{"formula": "C21H12OS2", "sg": "No. 13", "case": "(111) face", "xc": "ML-r²SCAN", "IP [eV]": 5.05}
{"formula": "KFeCr2O8", "sg": "No. 12", "case": "(20-1) face", "xc": "ML-r2SCAN+U+rVV10", "IP [eV]": 7.69}
{"formula": "Li5CeCuF12", "sg": "No. 5", "case": "(001) face", "xc": "ML-r2SCAN+U+rVV10", "IP [eV]": 8.69}
{"formula": "Ni(NO3)2", "sg": "No. 26", "case": "(110) face", "xc": "ML-r2SCAN+U+rVV10", "IP [eV]": 7.70}
{"formula": "Sr5O2(SbO4)2", "sg": "No. 90", "case": "(100) face", "xc": "ML-r²SCAN", "IP [eV]": 4.11}
{"formula": "Y2Zr2O7", "sg": "Fd-3m", "case": "(100) surface", "xc": "ML-r2SCAN+rVV10", "IP [eV]": 5.30}
{"formula": "(AuO)(PF6)", "sg": "No. 4", "case": "(001) face", "xc": "ML-r2SCAN+rVV10", "IP [eV]": 9.43}
{"formula": "Ti4HfO10", "sg": "No. 2", "case": "(10-2) face", "xc": "ML-r²SCAN", "IP [eV]": 7.60}
{"formula": "CsSb", "sg": "No. 14", "case": "(100) face", "xc": "ML-r2SCAN+rVV10", "IP [eV]": 2.17}
{"formula": "BaRa3NbSb3O14", "sg": "P21/c", "case": "(11-1) surface", "xc": "ML-r2SCAN+rVV10", "IP [eV]": 4.93}
{"formula": "SrSc2TiS6", "sg": "No. 14", "case": "(120) face", "xc": "ML-r²SCAN", "IP [eV]": 5.93}
{"formula": "CdV2O6", "sg": "No. 162", "case": "(10-12) face", "xc": "ML-r²SCAN", "IP [eV]": 7.59}